# Surrogate-model predictions for real and hypothetical materials (not calculations)

| Formula | Symmetry | Method | Result |
|---|---|---|---|
| InAlSnO4 | P4/nmm, tetragonal | ML-r2SCAN+rVV10 | formation energy per atom -2.1 eV/atom |
| BiFe7Nb8O32 | Cm, monoclinic | ML-r2SCANh | estimated E_gap 2.8 eV |